Calculated results with some random noise added

| compound | symmetry | case | functional | remark | result |
|---|---|---|---|---|---|
| wurtzite GaN | P63mc | C on N's site next to C on N's site | approximate HSE06 | - | binding energy with pair and constituents neutral 0.27 eV |
| 4H-SiC | - | B on Si's site next to Ga on Si's site | approximate HSE06 | - | binding energy (positive if they attract) (between neutral defects) -0.13 eV |
| m-HfO2 | - | Ca_Hf-N_O pair | approximate HSE06 | the host may rearrange around Ca_Hf–N_O(+5); Ca_Hf–N_O(+5) may not be converged; the host may rearrange around Ca_Hf(0); N_O(+5) may not be converged | energy released by the reaction Ca_Hf(0) + N_O(+5) → Ca_Hf–N_O(+5) 1.47 eV |
| beta-Ga2O3 | C2/m | complex of an extra H atom between lattice sites and the Zn_Ga substitutional defect at nearest-neighbour separation | approximate HSE06 | - | defect-pair binding energy for Zn_Ga(0) + H_i(+1) → Zn_Ga–H_i(+1) 0.34 eV |
| monoclinic ZrO2 | - | chlorine substituting for oxygen paired with gallium replacing a zirconium atom | approximate HSE06 | - | binding energy, neutral complex from neutral partners 5.51 eV |
| bixbyite In2O3 | - | first-neighbour pair formed by Mo on the In sublattice and N occupying one O site | approximate HSE06 | the host may rearrange around Mo_In–N_O(+7); Mo_In–N_O(+7) may not be converged | binding energy (positive if they attract) (Mo_In(+3) + N_O(+4) → Mo_In–N_O(+7)) -3.75 eV |
| wurtzite AlN | - | Si on Al's site next to Zn on Al's site | approximate HSE06 | - | binding energy of the complex formed via Si_Al(+1) + Zn_Al(0) → Si_Al–Zn_Al(+1) 0.47 eV |
| HfZrO4 | Pc | one Sc atom in place of a host Hf atom in the first coordination shell of La at a site normally held by Hf, an ordered alloy | approximate HSE06 | the host may rearrange around La_Hf–Sc_Hf(0) | binding energy (positive if they attract) (La_Hf(0) + Sc_Hf(0) → La_Hf–Sc_Hf(0)) 0.7 eV |
| α-quartz SiO2 | P3221 | Ge in place of one Si atom beside Ga replacing a Si atom | approximate HSE06 | - | stabilization energy of the pair in Ga_Si(0) + Ge_Si(0) → Ga_Si–Ge_Si(0) 0.02 eV |
| α-Al2O3 | - | Cl_O-Zr_Al complex | approximate HSE06 | Cl_O–Zr_Al(-1) has rearranged away from the named sites; the host may rearrange around Cl_O–Zr_Al(-1) | binding energy (positive if they attract) (Cl_O(+1) + Zr_Al(-1) + e⁻ → Cl_O–Zr_Al(-1)) 2.33 eV |
| silicon | - | complex of a Sb_Si substitution and Te substituting for Si | approximate HSE06 | - | charge-conserving binding energy for Sb_Si(+1) + Te_Si(0) + e⁻ → Sb_Si–Te_Si(0) 0.41 eV |
| h-BN | P63/mmc | C_B-O_N complex | approximate HSE06 | - | binding energy (positive if they attract) (C_B(-1) + O_N(-1) → C_B–O_N(-2)) 2.19 eV |
| zinc-blende ZnTe | - | V_Te-V_Te pair | approximate HSE06 | v_Te–v_Te can rearrange into a lower defect; v_Te can rearrange into a lower defect | binding energy (positive if they attract) (Fermi level at the valence band's top) -1.23 eV |
| rhombohedral LaAlO3 | - | Mg_Al substitutional defect and Hf on the Al sublattice on neighbouring sites | approximate HSE06 | - | binding energy of the neutral pair 5.26 eV |
| antiferrodistortive SrTiO3 | - | nearest-neighbour configuration of Mg on the Ti sublattice and La at a site normally held by Sr | approximate HSE06 | sensitive to the host's soft mode; the perfect host can distort, which the reference lacks | binding energy (positive if they attract) (La_Sr(+1) + Mg_Ti(-2) → La_Sr–Mg_Ti(-1)) -0.11 eV |
| C | Fd-3m | nearest-neighbour pair of the H interstitial and Al substituting for C | approximate HSE06 | - | binding energy (positive if they attract) (Al_C(-1) + H_i(-1) → Al_C–H_i(-2)) -0.88 eV |